Estimated by a model fitted to DFT

ML-predicted DFT (r2SCAN) run on monoclinic hafnium oxide, nitrogen diffusing interstitially, +1 charge state finished: migration barrier = 2.17 eV
ML-predicted hybrid DFT (HSE06) run on tetragonal rutile tin dioxide, Ca_{Sn}-F_{O} pair (remark: shallow levels aren't counted) finished: acceptor ionization energy (-/0) = 0.91 eV
ML-hybrid DFT (HSE06) run on bixbyite indium oxide (Ia-3, cubic), C_{In}-Hf_{In} pair finished: association energy (positive means attraction) for C_{In}[+] + Hf_{In}[+] + e⁻ -> (C_{In}–Hf_{In})[+] = 0.18 eV
ML-predicted hybrid DFT (HSE06) run on cuprite cuprous oxide, Na_{Cu}-Li_{i} pair finished: association energy (positive means attraction) for Na_{Cu}[0] + Li_{i}[+] -> (Na_{Cu}–Li_{i})[+] = 0.14 eV
ML-estimated hybrid DFT (HSE06) run on θ-alumina (C2/m, monoclinic), Ga_{Al}-Ta_{Al} pair (remark: shallow levels aren't counted) finished: acceptor ionization energy (-/0) = 6.28 eV
estimated DFT (r2SCAN) run on Mo (Im-3m), Br migration by the vacancy mechanism, bcc, on Mo's site, paired with a vacancy of Mo finished: migration barrier = 1.43 eV
ML-estimated hybrid DFT (HSE06) run on tetragonal strontium titanate (I4/mcm, tetragonal), C_{Sr}-Nb_{Sr} pair finished: association energy (positive means attraction) for C_{Sr}[0] + Nb_{Sr}[3+] -> (C_{Sr}–Nb_{Sr})[3+] = 0.69 eV
surrogate hybrid DFT (HSE06) run on 4H-silicon carbide, B_{C}-Bi_{C} pair finished: association energy (positive means attraction) for neutral pair from neutral constituents = 2.86 eV
ML-DFT (r2SCAN) run on Sc2O3 (Ia-3), Zr migration by the interstitial mechanism, bixbyite, charge +2 finished: migration barrier = 2.08 eV
ML-estimated DFT (r2SCAN) run on diamond-cubic germanium, tantalum diffusing interstitially, +3 charge state finished: migration barrier = 1.44 eV
surrogate hybrid DFT (HSE06) run on MgO (Fm-3m), Na migration by the vacancy mechanism, rock-salt, on Mg's site, paired with a vacancy of Mg, charge -3 finished: migration barrier = 2.01 eV
ML-hybrid DFT (HSE06) run on diamond cubic silicon, C_{i}-Cl_{i} pair (remark: shallow levels aren't counted) finished: donor ionization energy (0/+) = 0.68 eV
estimated hybrid DFT (HSE06) run on β-silicon nitride, Te_{N}-C_{i} pair finished: association energy (positive means attraction) for Fermi energy at the valence band edge = -0.98 eV
surrogate hybrid DFT (HSE06) run on wurtzite gallium nitride (P6_3mc, hexagonal), Be_{Ga}-Ga_{i} pair finished: association energy (positive means attraction) for Be_{Ga}[-] + Ga_{i}[3+] -> (Be_{Ga}–Ga_{i})[2+] = 4.18 eV
ML-estimated hybrid DFT (HSE06) run on zinc-blende gallium arsenide, Ta_{Ga}-Ta_{Ga} pair (remark: shallow levels aren't counted) finished: (0/+) charge transition level above the VBM = 0.94 eV
ML-hybrid DFT (HSE06) run on hexagonal lanthanum oxide, C_{La}-O_{i} pair (remark: shallow levels aren't counted) finished: (3-/-) charge transition level above the VBM = 4.27 eV
estimated hybrid DFT (HSE06) run on CdTe (F-43m), N migration by the interstitial mechanism, zinc-blende, charge 0 finished: migration barrier = 0.86 eV
estimated hybrid DFT (HSE06) run on beta-Ga2O3 (C2/m), Ti on Ga's site next to Ti on Ga's site finished: association energy (positive means attraction) for Fermi energy at mid-gap = -0.31 eV
surrogate hybrid DFT (HSE06) run on monoclinic zirconia (P2_1/c, monoclinic), I_{O}-N_{O} pair finished: association energy (positive means attraction) for neutral pair from neutral constituents = 3.75 eV
ML-predicted DFT (r2SCAN) run on fluorite-type nickel disilicide, vacancy-mediated ruthenium diffusion on the silicon sublattice finished: migration barrier = 2.04 eV
surrogate DFT (r2SCAN) run on wurtzite beryllium oxide, titanium diffusing interstitially, +4 charge state finished: migration barrier = 2.29 eV
ML-hybrid DFT (HSE06) run on zinc-blende aluminum arsenide, Ag_{Al}-V_{Al} pair (remark: shallow levels aren't counted) finished: acceptor ionization energy (-/0) = 0.7 eV
ML-predicted hybrid DFT (HSE06) run on boron nitride (F-43m, cubic), C_{i}-Li_{i} pair finished: association energy (positive means attraction) for C_{i}[0] + Li_{i}[+] -> (C_{i}–Li_{i})[+] = 1.3 eV
surrogate hybrid DFT (HSE06) run on wurtzite ZnO (P63mc), Cu on Zn's site next to interstitial Cl finished: association energy (positive means attraction) for Fermi energy at the valence band edge = 0.21 eV